Compound; Method; ΔG_seg (bulk → GB) [eV]
Cu host with Au solute at T = 650 K; ML-r²SCAN; -0.33